Estimated by a model fitted to DFT

According to estimated r²SCAN+rVV10, a film of rock-salt NdS (100) on trigonal Nd2O2Se (01-11) (remark: this method failed a lab check: work of separation) has a work of separation W_sep of 1.1 J/m².

At the estimated r²SCAN+rVV10 level, P-3m1 Ti2O(0001) on P4/mbm Ta3B2(100) shows a work of separation W_sep of 4.9 J/m².

According to estimated r²SCAN+rVV10, a film of trigonal La2O2S (0001) on cubic ZnSe (111)A has a work of separation W_sep of 0.9 J/m².

According to estimated r²SCAN+rVV10, Cmcm NiB(010) on Cmcm ScGe2(010) has a work of separation W_sep of 2.6 J/m².

According to estimated r²SCAN+rVV10, a film of tetragonal ZnSnP2 (100) on tetragonal BaMoO4 (001) has a work of separation W_sep of 0.4 J/m².

According to estimated r²SCAN+rVV10, a film of cubic ScS (100) on cubic GaAs (110) (remark: this method failed a lab check: work of separation) has a work of separation W_sep of 0.7 J/m².

At the estimated r²SCAN+rVV10 level, a film of rhombohedral RbDyO2 (0001) on tetragonal SrMoO4 (101) shows a work of separation W_sep of 0.5 J/m².

At the estimated r²SCAN+rVV10 level, a film of CrB-type NiB (010) on cubic SrHg (100) shows a work of separation W_sep of 2.1 J/m².

At the estimated r²SCAN+rVV10 level, a film of orthorhombic HfSi2 (021) on cubic RuAl (100) shows a work of separation W_sep of 5.9 J/m².

At the estimated r²SCAN+rVV10 level, a film of fcc Cu (111) on zinc-blende ZnTe (100) (remark: this method failed a lab check: work of separation) shows a work of separation W_sep of 1.2 J/m².

At the estimated r²SCAN+rVV10 level, a film of cubic Cu3TaSe4 (110) on orthorhombic SrSnO3 (001) shows a work of separation W_sep of 1 J/m².

According to estimated r²SCAN+rVV10, a film of hexagonal Pm (0001) on tetragonal Ta2B (101) has a work of separation W_sep of 3.3 J/m².

At the estimated r²SCAN+rVV10 level, a film of tetragonal Nb3Si2 (100) on Ruddlesden-Popper Ba2ZrS4 (001) (remark: this method failed a lab check: work of separation) shows a work of separation W_sep of 1.8 J/m².

At the estimated r²SCAN+rVV10 level, a film of hexagonal ZrB2 (10-11) on cubic Co2MnSi (110) shows a work of separation W_sep of 3.7 J/m².

At the estimated r²SCAN+rVV10 level, a film of hexagonal MoTe2 (0001) on orthorhombic Sr2PdO3 (001) shows a work of separation W_sep of 0.4 J/m².

According to estimated r²SCAN+rVV10, I4/mcm Fe2B(001) on Fd-3m Ca2Ta2O7(100) (remark: this method failed a lab check: work of separation) has a work of separation W_sep of 1.1 J/m².